{"compound": "amorphous As23Sb14Ga14Se49", "method": "an ML model of a learned potential", "density [g/cm³]": 4.85}
{"compound": "amorphous Ge13S87", "method": "an ML model of a learned potential", "density [g/cm³]": 2.15}